amorphous Al47Si45Ta8 oxynitride with 27% N | ML-HSE06 (remark: a learned potential made the glass) | predicted gap with tail states: 4.14 eV
orthorhombic YRhMg [Cmcm] | ML-r²SCAN | bulk modulus: 81 GPa
film of NiW on a-Al2O3 | ML-r²SCAN (remark: a learned potential made the glass; this method failed a lab check) | effective work function: 4.24 eV
Ca2FeZn3 [C2], (001) surface | ML-r²SCAN | surface energy: 0.83 J/m²